Neural-network predictions (not simulated directly)

With ML-r2SCAN, we obtain for the (310) surface of In4SiO8 (space group C2/m) (from the bulk band edges) an ionization energy of 6.91 eV. Calculations on PbHf$_{0.75}$Ti$_{0.25}$O$_3$/SrHf$_{0.25}$Sn$_{0.75}$O$_3$, pseudomorphic on KTaO$_3$(001) with an ML model of a dielectric-dependent hybrid+SOC (remark: this method failed a lab check) yield a hole barrier from the first layer into the second of 1.57 eV. With ML-r2SCAN+rVV10 with HSE06 band edges, we obtain for Au vacancy in AuSbSe2 (space group Pnma) (remark: further charges may be stable) a transition level above valence band (0/-1) of 0.02 eV. With ML-r2SCAN+U, we obtain for Cs2AgCo3F12 (space group I4/mmm) a hole mass of 9.9 m_e. Calculations on triclinic AcLa$_3$S$_6$ (space group P1) with ML-r2SCAN yield a bulk modulus of 66 GPa. Calculations on the rhombohedral SiAsSe$_3$(10$\bar{1}$1) surface (space group R$\bar{3}$) (from the bulk band edges) with ML-r2SCAN+rVV10 yield an ionization energy of 5.41 eV. With ML-r2SCAN+rVV10, we obtain for the triclinic K$_3$RbBr$_4$Cl$_{24}$(100) surface (space group P1) an ionization energy of 7.07 eV. Calculations on the tetragonal Mn$_2$FeIr(001) surface (space group P4/mmm) with ML-r2SCAN yield a surface energy of 2.38 J/m2.